Calculated results with some random noise added

We ran approximate HSE06 on N substituting for O with substitutional Hf on the Al site as its nearest neighbour in theta-Al2O3 and found that its binding energy associated with Hf_Al(0) + N_O(-1) → Hf_Al–N_O(-1) is 0.53 eV.
We ran approximate HSE06 on titanium at a hafnium site beside indium replacing a hafnium atom in monoclinic HfO2 and found that its energy lowering upon pairing, In_Hf(-1) + Ti_Hf(0) → In_Hf–Ti_Hf(-1) is 0.68 eV.